BaSiN2 (01-12) (R-3m)
functional: ML-r2SCAN meta-GGA
specific surface energy: 0.38 J m⁻²

amorphous 45.8TiO2-33.7ZrO2-10.2Ga2O3-10.2In2O3 (mol%)
functional: ML-r2SCAN meta-GGA
remark: a learned potential made the glass
dielectric constant κ (static): 21.5

Ga4HfO8 (C2/m)
functional: ML-r2SCANh
static dielectric constant: 12.9

RbY9SiTe16Se (P2/m)
functional: ML-r2SCAN+rVV10
shear modulus: 12.0 GPa